Estimates, from a fitted model

# ML-estimated energy gap [electron volts]
Tl0.5Cd0.0175Pb1.7325GeS4, 1.92
InV2ErSi3O14, 3.22
TeS5.6O1.4Cl2, 2.39
Sn3MgCs2O8, 3.90
In0.2Cs0.8I, 4.05
InY4SbS9, 1.96
sodium metaantimonite, 2.82
TlKBr3, 2.35
orthorhombic Cs0.2Rb0.8YHgSe3 (space group Cmcm), 2.43
BiNb2GdO8, 3.65
Sr0.999Eu0.001ClI, 5.89
Ca2Nb6ReSe2O23, 2.72
Ga0.9Hg0.1Sb0.93Te0.07, 0.60
ZnCs4Br6, 5.59
Tl4V2PtS8, 1.32
KRhO2 (space group R-3m), 1.86
PbAg2HfSe4, 0.96
Zn1.4Mg0.6O3, 3.79
orthorhombic Mg0.9Mn0.1As2 (space group Pnnm), 1.11
Ga0.2In0.8As0.76Sb0.24, 0.35
ZnSe2O6F2, 4.83
monoclinic Na0.73K0.27AsSe2 (space group Cc), 1.91
V0.9Fe0.1O2, 1.14
W2ErGdS9, 1.69
MnBiSbO5, 2.09
Zn3SbN, 0.54
Zn0.8Ca0.2O, 3.50
Na3Sb0.8Bi0.2, 0.76
Al5AuTe8, 1.52
Yb3K2C3O9F2, 3.86
KHg0.5Zn0.5SbS3, 2.20
CrAlGd4S9, 1.76